Surrogate-model predictions

Task: estimate the surrogate DFT-HSE06 result for a defect pair of substitutional silver on the hafnium site and copper in an interstitial position in m-HfO$_2$ (remark: shallow levels aren't counted).
Answer: acceptor level (-/0) above E$_v$ 1.71 eV

Q: What does estimated DFT-HSE06 give for a defect pair of substitutional beryllium on the silicon site and substitutional magnesium on the silicon site in β-Si$_3$N$_4$ [#176]?
A: The E$_b$ (Fermi energy at the valence band edge, energy released on pairing) is 1.51 eV.

Q: What does ML-predicted DFT-HSE06 give for a defect pair of substitutional antimony on the tin site and cobalt in an interstitial position in alpha-SnO?
A: The E$_b$ ((Sb$_{Sn}$-Co$_{i}$)$^{3+}$ formed from Sb$_{Sn}^{+}$ + Co$_{i}^{2+}$, energy released on pairing) is -0.55 eV.

Q: What does ML-DFT-HSE06 give for a defect pair of substitutional gallium on the silicon site and substitutional oxygen on the germanium site in zinc-blende Si$_{0.5}$Ge$_{0.5}$ [#216] (an ordered alloy)?
A: The E$_b$ ((Ga$_{Si}$-O$_{Ge}$)$^{+}$ formed from Ga$_{Si}^{-}$ + O$_{Ge}^{2+}$, energy released on pairing) is 1.39 eV.

Q: What does ML-predicted DFT-HSE06 give for Ag on Ga's site next to interstitial Mn in wurtzite GaN [P63mc] (remark: shallow levels aren't counted)?
A: The donor level (0/+) above E$_v$ is 1.57 eV.

Q: What does surrogate DFT-r2SCAN give for the beryllium–vacancy pair moving on the scandium sublattice in bixbyite Sc$_2$O$_3$ (q=-4)?
A: The migration barrier is 1.96 eV.

Q: What does ML-estimated DFT-r2SCAN give for the platinum–vacancy pair moving on the nitrogen sublattice in WC-type TaN?
A: The migration barrier is 4.88 eV.

Task: estimate the estimated DFT-HSE06 result for a defect pair of substitutional copper on the gallium site and potassium in an interstitial position in zinc-blende GaAs.
Answer: E$_b$ ((Cu$_{Ga}$-K$_{i}$)$^{0}$ formed from Cu$_{Ga}^{-}$ + K$_{i}^{+}$, energy released on pairing) 0.54 eV

Q: What does surrogate DFT-HSE06 give for a defect pair of substitutional lanthanum on the tin site and substitutional titanium on the tin site in rutile SnO$_2$?
A: The E$_b$ ((La$_{Sn}$-Ti$_{Sn}$)$^{-}$ formed from La$_{Sn}^{-}$ + Ti$_{Sn}^{0}$, energy released on pairing) is 0.33 eV.

Q: What does ML-predicted DFT-HSE06 give for a defect pair of substitutional sodium on the indium site and beryllium in an interstitial position in ZB InP?
A: The E$_b$ ((Na$_{In}$-Be$_{i}$)$^{0}$ formed from Na$_{In}^{2-}$ + Be$_{i}^{2+}$, energy released on pairing) is 1.99 eV.

Task: estimate the ML-DFT-HSE06 result for N on C's site next to interstitial K in C [Fd-3m] (remark: shallow levels aren't counted).
Answer: double donor level (+/2+) above E$_v$ 1.53 eV

Q: What does ML-estimated DFT-HSE06 give for a defect pair of substitutional silicon on the titanium site and copper in an interstitial position in rutile TiO$_2$ [#136] (remark: shallow levels aren't counted)?
A: The double donor level (+/2+) above E$_v$ is 1.76 eV.